Estimates for ideal, clean interfaces

Formula, Method, W_sep [J/m2]
cubic Ta(110)/cubic Co2FeAl(100), ML-estimated r²SCAN+rVV10, 5.61